Machine-learning estimates, not calculations

polar orthorhombic HfO2, Y_Hf substitutional defect as a nearest neighbour of the W-on-Hf substitution
functional: estimated HSE06
remark: shallow levels aren't counted
-4/-5 level, VBM-referenced: 5.52 eV